Surrogate-model predictions for materials that may not exist (not first-principles results).

Task: estimate the ML-HSE06+SOC result for the In<sub>0.375</sub>Ga<sub>0.625</sub>As<sub>0.375</sub>P<sub>0.625</sub>/MgSe<sub>0.0625</sub>S<sub>0.9375</sub> interface, strained to GaAs<sub>0.9375</sub>Sb<sub>0.0625</sub> (001) (remark: this method failed a lab check).
Answer: electron barrier from the first layer into the second 0.60 eV